Surrogate-model predictions

{"compound": "cubic CaF2 (calcium fluoride)", "space_group": "Fm-3m, #225", "system": "interstitial Pd diffusion, fluorite-type, neutral charge state", "method": "surrogate HSE06", "migration barrier [eV]": 0.86}
{"compound": "wurtzite aluminum nitride", "space_group": "P63mc, #186", "system": "pair made of Sn at the Al position and an Al vacancy (Sn_Al–V_Al)", "method": "ML-HSE06", "remark": "shallow levels aren't counted", "E(+1/0) - E_VBM [eV]": 1.35}